ML-r2SCAN+rVV10 predicts that the (201) surface of K3STe3 in P213 has an ionization potential of 3.88 eV.